Machine-learning estimates, not calculations

Formula & Space group & Case & Method & Remark & Result \\
\hline
α-quartz SiO2 & - & Zr at a site normally held by Si with the Be_i defect as its nearest neighbour & ML-HSE06 & shallow levels aren't counted & transition level for +2/+1 relative to the VBM 4.72 eV \\
hexagonal GeO2 & - & nearest-neighbor pair of titanium substituting for germanium and iron at a germanium site & ML-predicted HSE06 & - & binding energy for all-neutral constituents 0.22 eV \\
zinc-blende GaAs & - & nearest-neighbour pair of H at an interstitial site and one Sr atom in place of a host Ga atom & ML-predicted HSE06 & - & pair binding energy (Sr_Ga(-1) + H_i(+1) → Sr_Ga–H_i(0)) 0.89 eV \\
cubic BN & - & nearest-neighbour pair of H at an interstitial site and Sc substituting for B & ML-HSE06 & shallow levels aren't counted & ε(+1/-1) above the valence band maximum 4.06 eV \\
monoclinic ZrO2 & - & Ba on Zr's site next to interstitial Na & ML-predicted HSE06 & - & energy released by the reaction Ba_Zr(0) + Na_i(+1) → Ba_Zr–Na_i(+1) 0.38 eV \\
InP & F-43m & Nb_In bound to a nearest-neighbour In vacancy with charge -1, zinc-blende & estimated r2SCAN & - & migration barrier 1.76 eV \\
rutile SnO2 & P42/mnm & nearest-neighbour configuration of C occupying one O site and As occupying one O site & ML-predicted HSE06 & - & binding energy (positive if they attract) (As_O(-1) + C_O(+2) → As_O–C_O(+1)) 2.57 eV \\
fluorite CaF2 & - & V_F-Mn_i pair & ML-estimated HSE06 & - & binding energy of the neutral pair 1.17 eV \\
Al2O3 & C2/m & Mo interstitial, q = 0, θ-phase & estimated r2SCAN & - & activation energy for migration 0.49 eV \\
bixbyite In2O3 & - & 1NN complex of the Be_i defect with Mg substituting for In & ML-predicted HSE06 & - & neutral complex dissociation energy 3.14 eV \\
zinc-blende ZnTe & - & Sn_Zn-Y_Zn complex & estimated HSE06 & - & complex binding energy, Sn_Zn(0) + Y_Zn(+1) → Sn_Zn–Y_Zn(+1) 0.19 eV \\
BAs & F-43m & Ni on B moving with a neighbouring V_B in charge state 0, zinc-blende & surrogate HSE06 & - & rate-limiting migration barrier 3.56 eV \\